## NaSnPO3F(OH) in bilayer form
ML-r2SCAN+rVV10 results
remark: this method failed a lab check
reversible work of separation per unit interface area: 0.565 J/m2

## crystalline NiW/a-Al2O3 stack
ML-DFT-r2SCAN results
remark: a learned potential made the glass
unrelaxed W_sep: 2.51 J/m2